Estimated by a model fitted to DFT

When the Ag (111) [Fm-3m]/TiRu (111) [Pm-3m] interface is calculated with ML-r2SCAN+rVV10, the work of separation W_sep is 2.81 J/m2.
When the HfTe₅ (010) [Cmcm]/Al (100) [Fm-3m] interface is calculated with ML-r2SCAN+rVV10, the work of separation W_sep is 0.45 J/m2.